CaAuO2 (P4/n) by ML-PBE0 -> ε_s 15.7